- amorphous Sb36As14Sn9Se41: ML-r2SCAN+rVV10 (remark: a learned potential made the glass) elastic modulus 24.9 GPa
- a-TaLaOxNy (Ta:La = 78:22, O:N = 77:23): ML-DFT-r2SCAN (remark: a learned potential made the glass) predicted electronic gap counting tail states 2.85 eV
- yttrium(III) telluride (space group I4₁md): ML-r2SCAN+rVV10 (remark: without LO-TO splitting) highest optical phonon frequency at Γ 182 cm^-1
- F₆GaMnTl (space group P312): ML-r2SCAN+U formation energy from the elements -2.73 eV/atom
- amorphous Ge19S81: ML-r2SCAN with HSE06's shift (remark: a learned potential made the glass; this method failed a lab check) predicted optical band gap (Tauc) 2.44 eV
- CuGaOS (space group P21/c): ML-DFT-HSE06 predicted VBM–CBM gap 1.48 eV
- La₂NiP₃Pt₄ (space group P4̄m2): ML-DFT-r2SCAN shear modulus 45.9 GPa
- Ge₂Hf₂MgPt₃Ta (space group I4̄m2), temperature: 300: ML-r2SCAN+rVV10 isotope-pure κph at T = 300 K, averaged over directions (BTE, r2SCAN) 12.0 W m⁻¹ K⁻¹
- TbScS3 (space group Pnma), neutral Sc vacancy, Sc-rich: ML-DFT-r2SCAN E_form 8.33 eV
- CsRb2Ag3As4P2O18 (space group P-1): ML-DFT-r2SCAN shear modulus 12.0 GPa
- As₈Ba₁₂HfMg₂Se₄ (102̄) (space group P2): an ML model of the study of adsorption in HSE06 (starting from r2SCAN+rVV10's structures) S adsorption energy (HSE06) -1.20 eV
- Ag₃Ca₂Ge (101̄1) (space group R3̄m): ML-r2SCAN+rVV10 workfunction 2.85 eV